Surrogate-model predictions

## 3C-SiC (F-43m, cubic), Bi-S pair (BiC–SC)
ML-HSE06 hybrid DFT results
E_bind for (Bi_C–S_C)¹⁺ formed from Bi_C⁰ + S_C²⁺ + e⁻ (isolated defects minus complex): 0.15 eV

## monoclinic HfO₂ (P2₁/c, monoclinic), N-Na pair (N_O–Naᵢ)
ML-estimated HSE06 hybrid DFT results
E_bind for (N_O–Naᵢ)⁰ formed from N_O¹⁻ + Naᵢ¹⁺ (isolated defects minus complex): 0.37 eV